Approximate values from a learned model for possibly hypothetical materials.

According to ML-r2SCAN, wurtz-stannite SnCdAg2S4 (at 300 kelvin) has a median free path (heat carriers) of 11.3 nm.

At the ML-r2SCAN+rVV10 level, Bi2Nd (Cmcm) shows a hydrostatic bulk modulus of 57 GPa.